Estimated by a model fitted to DFT

ML-predicted r2SCAN+rVV10 gives a film of tetragonal CoPt(100) on emplectite BiCuS2(001) (remark: this method failed a lab check: work of separation) a W_sep of 2.05 J/m^2. ML-predicted r2SCAN+rVV10 gives Fm-3m LiI(100) on Fm-3m SrF2(111) a W_sep of 0.35 J/m^2. ML-predicted r2SCAN+rVV10 gives a film of C15 YRh2(111) on rhombohedral KLaTe2(0001) (remark: this method failed a lab check: work of separation) a W_sep of 1.16 J/m^2. ML-predicted r2SCAN+rVV10 predicts that a film of orthorhombic ScSi(111) on Mn5Si3-type Y5Si3(10-10) has a W_sep of 2.44 J/m^2. ML-predicted r2SCAN+rVV10 gives a film of hexagonal WN(10-10) on orthorhombic GeAsSe(001) (remark: this method failed a lab check: work of separation) a W_sep of 0.4 J/m^2. ML-predicted r2SCAN+rVV10 gives a film of cubic TiRu(100) on trigonal Ta2C(01-11) a W_sep of 4.36 J/m^2. ML-predicted r2SCAN+rVV10 predicts that a film of tetragonal GeO2(100) on orthorhombic Li2PdO2(011) has a W_sep of 0.68 J/m^2. ML-predicted r2SCAN+rVV10 gives a film of PbFCl-type BaHCl(101) on tetragonal BaTiO3(210) a W_sep of 1.03 J/m^2. ML-predicted r2SCAN+rVV10 predicts that a film of MAX-phase Ti2AlN(0001) on rhombohedral NaTmS2(0001) (remark: this method failed a lab check: work of separation) has a W_sep of 1.39 J/m^2. ML-predicted r2SCAN+rVV10 gives Fm-3m TiC(100) on R-3m KPrTe2(10-14) (remark: this method failed a lab check: work of separation) a W_sep of 0.57 J/m^2. ML-predicted r2SCAN+rVV10 predicts that a film of bcc Li(100) on cubic C(110) (remark: this method failed a lab check: work of separation) has a W_sep of 2.93 J/m^2. ML-predicted r2SCAN+rVV10 predicts that a film of CsCl-type PrCd(110) on tetragonal LaCuOS(001) (remark: this method failed a lab check: work of separation) has a W_sep of 2.14 J/m^2.